Values estimated by a neural network for real and hypothetical materials (not first-principles results):

ScIr3Ga2 in P4/mmm was studied in ML-r²SCAN, where its spin-orbit-corrected formation energy per atom equals -0.69 eV/atom. Sc2Cd3In3 in Pmm2 was studied in ML-r²SCAN, where its spin-orbit-corrected formation energy per atom equals -0.32 eV/atom. Within ML-r²SCAN, AuPdGa2Sn in Imm2 is found to have a spin-orbit-corrected formation energy per atom of -0.27 eV/atom. Within ML-r²SCAN+U, PaMn2PIr2O12 in P-31c is found to have a spin-orbit-corrected formation energy per atom of -1.97 eV/atom. Ba3Ir2Au3 in Cmcm was studied in ML-r²SCAN, where its spin-orbit-corrected formation energy per atom equals -0.48 eV/atom. LaPd2Au2Zn in Cmmm was studied in ML-r²SCAN, where its spin-orbit-corrected formation energy per atom equals -0.68 eV/atom. Ag3RuI2Cl6 in C2/m was studied in ML-r²SCAN+rVV10, where its spin-orbit-corrected formation energy per atom equals -0.57 eV/atom. Within ML-r²SCAN+rVV10, Ca2InAsSb in P21/m is found to have a spin-orbit-corrected formation energy per atom of -0.94 eV/atom. Within ML-r²SCAN, AlGaCu3Au3F18 in P-6m2 is found to have a spin-orbit-corrected formation energy per atom of -1.96 eV/atom. Within ML-r²SCAN, Zr4BBi2 in I4/mcm is found to have a spin-orbit-corrected formation energy per atom of -0.53 eV/atom. Within ML-r²SCAN, Y2ScAlN in P4/mmm is found to have a spin-orbit-corrected formation energy per atom of -1.08 eV/atom. Within ML-r²SCAN, Rb2BaSr2Sn2 in R-3m is found to have a spin-orbit-corrected formation energy per atom of -0.51 eV/atom.